tricopper germanide (space group Pm-3m), (221) surface plane
functional: ML-r²SCAN
surface energy: 1.20 J/m2

Sr3In2Ge (strontium indium germanide) (space group Pnma), (011) surface plane
functional: ML-r²SCAN
surface energy: 0.57 J/m2